Estimates, from a fitted model

# ML-estimated elastic constant C44 [GPa]; ML-estimated characteristic Debye temperature [kelvin]
Ag-Au compound Ag0.92Au0.08 = 48 222
manganese iodide MnI4 = 6.9 118
GeTiV = 100 454
Sn0.75Sb0.25 = 19 177
Sn2WO6 = 54 345
Mg-Ni compound Mg0.24Ni0.76 = 77 393
Nb2Y2Sr2C2O13 = 38 419
Ta-W compound Ta0.95W0.05 = 80 265
cadmium germanide Cd2Ge = 26 231
Mn3C3H4O11 = 27 450
lithium lutetium oxide LiLuO2 = 60 409
silver germanide Ag0.89Ge0.11 = 38 202
La-Fe compound LaFe2 = 27 223
Mg2ZnSiSn2O9 = 59 516
Pd-Rh compound Pd0.86Rh0.14 = 80 294
Ga0.8Sb0.2S (P63/mmc) = 19 266
potassium cesium chloride KCsCl2 = 5.3 176
sodium platinum bromide Na2PtBr6 = 7.0 131
Fe-Cu compound Fe0.28Cu0.72 = 77 350
Ir-Sr compound Ir0.95Sr0.05 = 190 366
rubidium bismuth silver chloride Rb2BiAgCl6 = 7.9 164
Al-Fe-Co-Pt compound AlFeCo5Pt15 = 110 279
zirconium rhenium bromide Zr0.75Re0.25Br2.87 = 6.9 131
YbGe3 = 52 292
Mn-Ni compound Mn0.9Ni0.1 = 110 425
potassium cesium iodide K0.98Cs0.02I = 3.5 127
hexagonal Pm-Sn compound Pm0.951Sn0.049 (#194) = 18 170
Al2Mg3Ge3O12 = 90 665
CsKPF7 = 6.8 192
Mn0.98Mg0.01Ba0.01Pb0.2C0.8O3 = 42 434
terbium titanium sulfide Tb2Ti2S7 = 44 333
Pd0.9Au0.1 = 80 264